Machine-learning estimates for known or invented materials (not calculations):

## CsLi7MnPt7I24 [R-3]
ML-r2SCAN+U+rVV10 results
magnetisation: 0.040 T

## CaPtIn5 [P4/mmm]
ML-r²SCAN results
reflectance (550 nm): 70.2 %

## InCo5 [Cmmm]
ML-r²SCAN results
lowest plasma frequency: 5.26 eV

## Hf5Ag3 [P-3m1]
ML-r²SCAN results
absorption of a small sphere in water (400 to 700 nm): 15.0 μm²/μm³